| compound | symmetry | method | result |
|---|---|---|---|
| Ba6Mn3InW2O18 | #111 | ML-r2SCAN+U | energy by which FM order is favored over the best competing order -5 meV per magnetic atom |
| SrCaMg2Rh | P4/mmm | ML-r2SCAN | imaginary part of the interband dielectric function at 3 eV 7.49 |